orthorhombic Co3NiBiP4 in Cmmm, orthorhombic / ML-DFT (r2SCAN) / longitudinal sound speed: 5.40 km/s
orthorhombic TaI2Cl2 in Immm, orthorhombic, hydrogen interstitial / ML-hybrid DFT (HSE06) (remark: further charges may be stable) / transition level below conduction band (+1/0): 0.90 eV